Estimates, from a fitted model

For each compound: ML-estimated lattice constant c [Å]; ML-estimated highest optical mode frequency [cm⁻¹]; ML-estimated Debye temperature [kelvins]; ML-estimated linear thermal expansion coefficient [10⁻⁶/K]; ML-estimated bulk modulus K [GPa]
trigonal CN2Nd2O2 (space group P-3m1, No. 164): 9.26 1900 294 8.3 110
tetragonal CaCo1.4292Rh0.1588Pt0.302Ge2 (space group I4/mmm, No. 139): 11.58 310 338 14.0 90
hexagonal intermetallic MnFe2Sn (space group P63/mmc, No. 194): 4.706 260 317 15.1 100
tetragonal K2Nb2O8Si (space group P4bm, No. 100): 6.10 1100 454 10.4 100
rhombohedral tin indium bismuth telluride Sn0.1In0.9Bi2Te4 (space group R-3m, No. 166): 45.95 140 149 18.5 35
rhombohedral rubidium mercury cerium nitride Rb2HgCe4N4 (space group R-3c, No. 167): 13.56 460 226 16.0 58
rhombohedral Ge41W8 (space group R-3, No. 148): 9.44 270 365 10.9 120
rhombohedral Eu2AsCl (space group R-3m, No. 166): 14.49 170 212 20.9 36
rhombohedral strontium sodium nickel fluoride Sr2NaNi2F9 (space group R-3m, No. 166): 15.15 520 398 18.5 72
RbCoH3C3O6 (space group P6322): 9.16 2800 302 18.3 28
NdCuAsO (space group P4/nmm): 8.76 390 299 14.0 100
tetragonal intermetallic RbCaLa4Fe4 (space group P4/mmm, No. 123): 13.09 250 150 17.6 25
NaMnCoH6 (space group P321): 6.40 2000 423 23.2 33
tetragonal Sr2NiO2Li2Se2 (space group I4/mmm, No. 139): 18.97 620 274 16.8 55
rhombohedral K1.11Na0.89MgC2O6 (space group R-3m, No. 166): 20.72 1400 470 21.6 56
hexagonal Ca5Re3NO18 (space group P63cm, No. 185): 10.00 1200 338 15.7 70
hexagonal intermetallic Mo0.05Ti0.95Fe2 (space group P63/mmc, No. 194): 8.33 370 485 10.7 190
rhombohedral GeBi2Se4 (space group R-3m, No. 166): 35.48 190 179 17.4 44
tetragonal Hf3Co29Si4P10 (space group P4/nmm, No. 129): 4.827 500 425 11.1 200
tetragonal lithium magnesium iron fluoride LiMgFeF6 (space group P42/mnm, No. 136): 9.75 630 510 15.0 65
hexagonal intermetallic CePt3 (space group P63/mmc, No. 194): 8.82 170 224 10.4 170
Yb5Sn0.1Ge2.9 (space group P63/mcm): 6.82 200 210 16.1 55
rhombohedral lanthanum silver oxide LaAgO2 (space group R-3m, No. 166): 19.17 570 250 4.5 90
YbAl3Si3 (space group P63/mmc): 13.04 440 394 10.1 74